Al0.8125Ga0.1875P/GaAs interface (substrate: In0.25Al0.75P(001)) by ML-HSE06+SOC (remark: this method failed a lab check) => hole barrier from the first layer into the second -1.0 eV
Si0.28125Ge0.71875/AlAs0.5625P0.4375 on In0.3125Ga0.6875As(110) by ML-HSE06+SOC (remark: this method failed a lab check) => hole barrier from the first layer into the second 1.1 eV
In0.75Al0.25As0.3125P0.125Sb0.5625/In0.375Ga0.625P interface (substrate: Zn0.3125Mg0.6875Te(110)) by ML-HSE06+SOC (remark: this method failed a lab check) => hole barrier from the first layer into the second 0.2 eV
In0.9375Al0.0625P/Si0.09375Ge0.90625 interface (substrate: InP(001)) by ML-HSE06+SOC (remark: this method failed a lab check) => hole barrier from the first layer into the second -1.0 eV
In0.3125Ga0.6875As/GaAs interface (substrate: In0.25Ga0.75P(001)) by ML-HSE06+SOC (remark: this method failed a lab check) => hole barrier from the first layer into the second 0.1 eV
Ge/Ge0.96875Sn0.03125 interface (substrate: Si0.40625Ge0.59375(001)) by ML-HSE06+SOC (remark: this method failed a lab check) => hole barrier from the first layer into the second -0.1 eV
Mg0.1875Zn0.8125O/Mg0.125Zn0.875O interface (substrate: ZnO(10−10)) by ML-HSE06+SOC (remark: this method failed a lab check) => hole barrier from the first layer into the second 0.0 eV
Hg0.5625Cd0.0625Mg0.375Te/MgSe0.25Te0.75 interface (substrate: InP(001)) by ML-HSE06+SOC (remark: this method failed a lab check) => hole barrier from the first layer into the second 0.9 eV
In0.625Ga0.375As/InAs0.8125P0.1875 interface (substrate: In0.375Al0.625As(001)) by ML-HSE06+SOC (remark: this method failed a lab check) => hole barrier from the first layer into the second 0.0 eV
In0.375Ga0.625As/In0.625Al0.375As interface (substrate: GaAs0.3125Sb0.6875(110)) by ML-HSE06+SOC (remark: this method failed a lab check) => hole barrier from the first layer into the second 0.3 eV
Zn0.5625Cd0.4375S/AlAs interface (substrate: GaAs(001)) by ML-HSE06+SOC (remark: this method failed a lab check) => hole barrier from the first layer into the second -1.1 eV
In0.625Ga0.375As/In0.8125Al0.1875P interface (substrate: In0.5Al0.5As(001)) by ML-HSE06+SOC (remark: this method failed a lab check) => hole barrier from the first layer into the second 0.5 eV
ZnS0.6875Te0.3125/InP interface (substrate: Si0.4375Ge0.5625(001)) by ML-HSE06+SOC (remark: this method failed a lab check) => hole barrier from the first layer into the second -0.2 eV
In0.9375Ga0.0625As/AlP interface (substrate: InP(001)) by ML-HSE06+SOC (remark: this method failed a lab check) => hole barrier from the first layer into the second 0.8 eV
In0.1875Al0.8125As/Si0.75Ge0.25 on Si(001) by ML-HSE06+SOC (remark: this method failed a lab check) => hole barrier from the first layer into the second -0.1 eV
MgS0.5Se0.5/AlAs interface (substrate: GaSb(110)) by ML-HSE06+SOC (remark: this method failed a lab check) => hole barrier from the first layer into the second -1.7 eV
Al0.625Ga0.375As/Si0.78125Ge0.21875 interface (substrate: Ge(110)) by ML-HSE06+SOC (remark: this method failed a lab check) => hole barrier from the first layer into the second -0.4 eV
CdO/Mg0.3125Zn0.6875O interface (substrate: GaN(0001)) by ML-HSE06+SOC (remark: this method failed a lab check) => hole barrier from the first layer into the second 0.6 eV
In0.5Al0.125Ga0.375As0.6875P0.3125/In0.3125Al0.6875As interface (substrate: InP(001)) by ML-HSE06+SOC (remark: this method failed a lab check) => hole barrier from the first layer into the second 0.2 eV
Zn0.375Cd0.625Se/In0.75Al0.25P interface (substrate: InAs0.4375P0.5625(110)) by ML-HSE06+SOC (remark: this method failed a lab check) => hole barrier from the first layer into the second -0.4 eV
In0.0625Al0.9375As/Al0.25Ga0.75As0.75Sb0.25 interface (substrate: GaAs(110)) by ML-HSE06+SOC (remark: this method failed a lab check) => hole barrier from the first layer into the second -0.8 eV
Al0.3125Ga0.6875As0.5625P0.4375/GaP interface (substrate: InAs(001)) by ML-HSE06+SOC (remark: this method failed a lab check) => hole barrier from the first layer into the second 0.0 eV
In0.6875Al0.0625Ga0.25As/Hg0.1875Cd0.8125Se interface (substrate: GaSb(001)) by ML-HSE06+SOC (remark: this method failed a lab check) => hole barrier from the first layer into the second 0.7 eV
InAs/GaP0.0625Sb0.9375 interface (substrate: InP(001)) by ML-HSE06+SOC (remark: this method failed a lab check) => hole barrier from the first layer into the second -0.6 eV
AlAs0.25Sb0.75/In0.1875Al0.8125As0.5625Sb0.4375 interface (substrate: Ge(110)) by ML-HSE06+SOC (remark: this method failed a lab check) => hole barrier from the first layer into the second 0.2 eV
Al0.0625Ga0.9375As0.5625Sb0.4375/InAs0.0625P0.9375 interface (substrate: GaAs(001)) by ML-HSE06+SOC (remark: this method failed a lab check) => hole barrier from the first layer into the second 0.8 eV
In0.25Ga0.75As0.8125Sb0.1875/MgS0.8125Te0.1875 interface (substrate: InP(110)) by ML-HSE06+SOC (remark: this method failed a lab check) => hole barrier from the first layer into the second 1.6 eV
AlAs0.5P0.5/ZnS interface (substrate: Zn0.25Mg0.75S(110)) by ML-HSE06+SOC (remark: this method failed a lab check) => hole barrier from the first layer into the second 0.9 eV
Zn0.4375Cd0.5625Se/InP interface (substrate: GaSb(110)) by ML-HSE06+SOC (remark: this method failed a lab check) => hole barrier from the first layer into the second -0.5 eV
Si0.96875Ge0.03125/In0.125Ga0.875As0.75P0.25 on In0.1875Ga0.8125P(001) by ML-HSE06+SOC (remark: this method failed a lab check) => hole barrier from the first layer into the second -0.2 eV
Ge/GaAs0.25P0.75 interface (substrate: ZnS0.4Te0.6(110)) by ML-HSE06+SOC (remark: this method failed a lab check) => hole barrier from the first layer into the second 0.8 eV
AlAs0.6875Sb0.3125/In0.0625Al0.9375As0.4375Sb0.5625 interface (substrate: In0.8125Ga0.1875P(001)) by ML-HSE06+SOC (remark: this method failed a lab check) => hole barrier from the first layer into the second -0.3 eV